Estimates for ideal, clean interfaces

compound  method  remark  result
cubic BaZrO3 (100) with a tetragonal Cu2CdGeSe4 (001) overlayer  estimated r2SCAN+rVV10  -  work of separation per unit area 0.84 J/m²
Be (0001)/Y-terminated aluminium diboride-type YB2 (0001)  estimated r2SCAN+rVV10  this method has passed no lab check, and failed one on pairs that react  interface separation energy 2.78 J/m²
cubic La (111) with a monoclinic HfTe3 (001) overlayer  estimated r2SCAN+rVV10  -  work of separation per unit area 2.14 J/m²
α-V2C (110) with a C15 LuIr2 (110) overlayer  estimated r2SCAN+rVV10  -  work of separation per unit area 6.22 J/m²
CrB-type TaB (111) with an orthorhombic BaPd (010) overlayer  estimated r2SCAN+rVV10  -  work of separation per unit area 1.47 J/m²
monoclinic Pd5B2 (100) with a body-centered tetragonal In (101) overlayer  estimated r2SCAN+rVV10  -  work of separation per unit area 2.8 J/m²
Fddd TiSi2(111) on Pm-3m HoMg(100)  estimated r2SCAN+rVV10  -  work of separation per unit area 2.97 J/m²
I-42d MgSiAs2(110) on Fd-3m Ge(100)  estimated r2SCAN+rVV10  -  work of separation per unit area 0.98 J/m²
δ-ZnCl2 (010) with a cubic InAs (100) overlayer  estimated r2SCAN+rVV10  -  work of separation per unit area 0.91 J/m²
Pb(001) on GeO2(110) (rutile structure)  estimated r2SCAN+rVV10  this method failed a lab check: a work of adhesion's change between two substrates  interface separation energy 0.69 J/m²
rhombohedral BaSnF6 (11-20) with a trigonal NiTe2 (0001) overlayer  estimated r2SCAN+rVV10  this method failed a lab check: work of separation  work of separation per unit area 0.25 J/m²
orthorhombic FeB (210) with a cubic TaIr3 (100) overlayer  estimated r2SCAN+rVV10  -  work of separation per unit area 5.53 J/m²
La (001)/spinel-type MgAl2O4 (001)  estimated r2SCAN+rVV10  this method failed a lab check: a work of adhesion's change between two substrates  interface separation energy 0.72 J/m²
P213 RhSi(111) on I4/mcm Co2B(101)  estimated r2SCAN+rVV10  -  work of separation per unit area 4.02 J/m²
trigonal Co2AlSi2 (0001) with a cubic LaSn3 (111) overlayer  estimated r2SCAN+rVV10  -  work of separation per unit area 1.9 J/m²
Pm-3m TaIr3(111) on Pnma Co2Si(001)  estimated r2SCAN+rVV10  -  work of separation per unit area 4.76 J/m²
tetragonal ZrO2 (100) with an orthorhombic TiSi (110) overlayer  estimated r2SCAN+rVV10  this method failed a lab check: work of separation  work of separation per unit area 1.66 J/m²
P21/c BaO2H2(001) on Fm-3m BaF2(111)  estimated r2SCAN+rVV10  -  work of separation per unit area 0.57 J/m²
Fm-3m Ag(111) on I4/mmm Hf3Te2(001)  estimated r2SCAN+rVV10  -  work of separation per unit area 0.79 J/m²
bcc Nb (110) with a hexagonal BaAg5 (11-21) overlayer  estimated r2SCAN+rVV10  -  work of separation per unit area 2.34 J/m²
orthorhombic Sb2Se3 (100) with a cubic SrTl (110) overlayer  estimated r2SCAN+rVV10  this method failed a lab check: work of separation  work of separation per unit area 1.09 J/m²
Mo (110)/ruthenium diboride-type RuB2 (210)  estimated r2SCAN+rVV10  this method has passed no lab check, and failed one on pairs that react  interface separation energy 4.55 J/m²
tetragonal AgAlS2 (101) with a tetragonal Zr2Ni (101) overlayer  estimated r2SCAN+rVV10  this method failed a lab check: work of separation  work of separation per unit area 2.63 J/m²
α-Ti3AlC2 (0001) with a cubic MgPd (110) overlayer  estimated r2SCAN+rVV10  -  work of separation per unit area 3.31 J/m²